1L PdSe2 in contact with Ti (10-10)
functional: ML-r2SCAN+rVV10 with HSE06 band edges
remark: this method failed a lab check
n-SBH: 1.24 eV

In0.3125Ga0.6875As/In0.125Al0.875As0.9375Sb0.0625 on GaAs(110)
functional: ML-HSE06+SOC
remark: this method failed a lab check
valence band lineup (In0.3125Ga0.6875As measured from In0.125Al0.875As0.9375Sb0.0625): 0.42 eV

Zr2N2Te (space group P42/nmc)
functional: ML-DFT-r2SCAN
K0: 110 GPa

hexagonal AlB2 (0001) on cubic PtSn2 (111)
functional: ML-r2SCAN+rVV10
remark: this method failed a lab check
separation work: 1.40 J/m^2

GaSiTeS (space group P3m1), at 300 K
functional: ML-r2SCAN+rVV10
lattice thermal conductivity κ_pure of isotopically pure material: 12.2 W m⁻¹ K⁻¹

Y6Sn2AsTe3 (space group C2/m, no. 12)
functional: ML-r2SCAN+rVV10
Drude plasma frequency: 2.90 eV

rhombohedral GeTe (11-20) on cubic InP (100)
functional: ML-r2SCAN+rVV10
remark: this method failed a lab check
separation work: 1.01 J/m^2

Hf9ZnIn2Rh3 (space group P4/mmm, no. 123)
functional: ML-DFT-r2SCAN
Drude plasma frequency: 3.03 eV